Approximate values from a learned model for possibly hypothetical materials (not calculations).

formula, symmetry, method, rigidity modulus [GPa]
NbMnP, Pnma, ML-r2SCAN, 117
In7Ga7Ge2, P21/m, ML-r2SCAN, 13.7